## a-(SrO)0.71(SiO2)0.29
an ML model of a learned potential results
dens.: 4.02 g/cc

## a-Si0.75La0.2Ti0.05O1.335N0.377
an ML model of a learned potential results
dens.: 3.41 g/cc

## amorphous Ge18Ga7Se43S32
an ML model of a learned potential results
dens.: 3.44 g/cc

## amorphous Al55As45 oxynitride with 40% N
an ML model of a learned potential results
dens.: 3.68 g/cc

## a-Si0.93Al0.07O1.066N0.599
an ML model of a learned potential results
dens.: 2.61 g/cc

## a-Al15Se52S33
an ML model of a learned potential results
dens.: 3.25 g/cc

## a-Ge0.57Sr0.43O1.283N0.192
an ML model of a learned potential results
dens.: 4.15 g/cc

## a-Ge13Si24Se63
an ML model of a learned potential results
dens.: 3.44 g/cc

## amorphous Sb34Ge12Se45S9
an ML model of a learned potential results
dens.: 4.86 g/cc

## a-Ga42Ge12Sb6Te40
an ML model of a learned potential results
dens.: 5.17 g/cc

## a-Si0.5La0.34Ti0.16O0.934N0.597
an ML model of a learned potential results
dens.: 4.41 g/cc

## amorphous S53Si20Se27
an ML model of a learned potential results
dens.: 2.30 g/cc

## a-GeO1.172N0.552
an ML model of a learned potential results
dens.: 3.80 g/cc

## a-Si0.63Y0.28Sr0.09O1.469N0.2
an ML model of a learned potential results
dens.: 3.45 g/cc

## a-Si0.61Al0.35Ta0.04O0.923N0.615
an ML model of a learned potential results
dens.: 3.06 g/cc

## a-(SiO2)0.596(TiO2)0.281(Sc2O3)0.124
an ML model of a learned potential results
dens.: 2.86 g/cc

## a-(SrO)0.51(SiO2)0.41(TiO2)0.08
an ML model of a learned potential results
dens.: 3.68 g/cc

## amorphous Sb16Ge10Si4S70
an ML model of a learned potential results
dens.: 2.94 g/cc

## amorphous Si63Ta19Ti18 oxynitride with 37% N
an ML model of a learned potential results
dens.: 3.95 g/cc

## a-Si27Se23S50
an ML model of a learned potential results
dens.: 2.15 g/cc

## amorphous As54Y30Al16 oxide
an ML model of a learned potential results
dens.: 4.10 g/cc

## a-(SiO2)0.537(Y2O3)0.25(MgO)0.212
an ML model of a learned potential results
dens.: 3.75 g/cc

## a-Ge15As49Se36
an ML model of a learned potential results
dens.: 4.37 g/cc

## a-Ge13Si15Te72
an ML model of a learned potential results
dens.: 4.86 g/cc

## a-Si15As16Te13Se56
an ML model of a learned potential results
dens.: 3.92 g/cc

## a-(SiO2)0.889(Al2O3)0.111
an ML model of a learned potential results
dens.: 2.25 g/cc

## a-Ge24Si11Se65
an ML model of a learned potential results
dens.: 3.73 g/cc

## a-Ga5Sb16Se13S66
an ML model of a learned potential results
dens.: 3.33 g/cc

## a-(Al2O3)0.438(La2O3)0.277(SiO2)0.214(Y2O3)0.071
an ML model of a learned potential results
dens.: 4.28 g/cc

## a-Si0.86Mg0.14O1.111N0.499
an ML model of a learned potential results
dens.: 2.59 g/cc

## a-(SiO2)0.763(TiO2)0.161(Sc2O3)0.075
an ML model of a learned potential results
dens.: 2.46 g/cc

## a-Ge16Sb31Se53
an ML model of a learned potential results
dens.: 5.00 g/cc